# Estimates from a network trained on simulations for known or invented materials (not first-principles results)

Crystal & Symmetry & Theory & Bulk modulus B$_{0}$ [GPa] \\
\hline
Ga$_{2}$RuNi$_{6}$Mn$_{3}$Fe$_{6}$ & C2/m, no. 12 & ML-DFT-r2SCAN & 171 \\